Values estimated by a neural network for known or invented materials (not calculations):

ML-r²SCAN with HSE06 band edges gives O incorporated on the N sublattice in Sc$_{3}$GaN$_{4}$ in Cm (remark: further charges may be stable) a transition level above valence band (+1/0) of 3.11 eV.
ML-HSE06 predicts that C incorporated on the N sublattice in Zn$_{4}$P$_{6}$N$_{12}$S in P1 (remark: further charges may be stable) has a transition level above valence band (+1/0) of 0.23 eV.
ML-r²SCAN with HSE06 band edges predicts that a N-on-Ga antisite in Y$_{3}$BeGa$_{9}$B$_{2}$N$_{14}$ in Cmm2 (remark: further charges may be stable) has a transition level above valence band (+1/0) of 1.00 eV.
ML-r²SCAN+rVV10 with HSE06 band edges predicts that In incorporated on the Cd sublattice in HgCd$_{3}$Te$_{4}$ in P$\bar{4}$m2 (remark: further charges may be stable) has a transition level above valence band (+1/0) of 1.10 eV.
ML-HSE06 predicts that Br incorporated on the Se sublattice in CuBSe$_{2}$ in I$\bar{4}$2d (remark: further charges may be stable) has a transition level above valence band (+1/0) of 1.22 eV.
ML-HSE06 predicts that Cl on O's site in Y2(CO3)3 in I213 (remark: further charges may be stable) has a transition level above valence band (+1/0) of 4.42 eV.
ML-DD-RSH-CAM gives interstitial Bi in K$_{6}$Bi$_{2}$O in C2/c (remark: further charges may be stable) a transition level above valence band (+1/0) of 0.70 eV.
ML-r²SCAN with HSE06 band edges gives C incorporated on the Bi sublattice in Sr$_{2}$Bi$_{2}$O$_{7}$ in Imma (remark: further charges may be stable) a transition level above valence band (+1/0) of 1.08 eV.
ML-HSE06 gives a missing P atom in AgSi$_{2}$P$_{3}$ in Cc (remark: further charges may be stable) a transition level above valence band (+1/0) of 0.29 eV.
ML-r²SCAN+rVV10 with HSE06 band edges gives Ir on S's site in HfS2 in P-3m1 (remark: further charges may be stable) a transition level above valence band (+1/0) of 0.81 eV.
ML-HSE06 predicts that an interstitial H atom in Sb$_{2}$OS$_{2}$ in P$\bar{1}$ (remark: further charges may be stable) has a transition level above valence band (+1/0) of 1.99 eV.
ML-r²SCAN with HSE06 band edges gives an O-on-F antisite in SrAl(LuO$_{3}$)F$_{2}$ in P$\bar{6}$2c (remark: further charges may be stable) a transition level above valence band (+1/0) of 0.80 eV.